# Predictions of a model fitted to DFT for real and hypothetical materials (not calculations)

## Ti7RuC8 (space group Fm-3m)
ML-DFT (r2SCAN) results
intrinsic resistivity at 300 K: 23.9 micro-ohm cm